Estimated by a model fitted to DFT

monoclinic HfO2, nearest-neighbour configuration of the N interstitial and F at an interstitial site
functional: surrogate HSE06
remark: shallow levels aren't counted
+1/0 ionization level above the VBM: 2.24 eV